{"formula": "trigonal O6ScWY", "sg": "P-31c", "xc": "ML-r2SCAN meta-GGA", "hole effective mass [m_0]": 3.5}
{"formula": "tetragonal TiZn3Zr2", "sg": "P4/mmm", "case": "Zn_Ti + Ti_Zn antisite pair, charge: 0", "xc": "ML-r2SCAN meta-GGA", "ΔE for site exchange of a nearby atom pair [eV]": 1.12}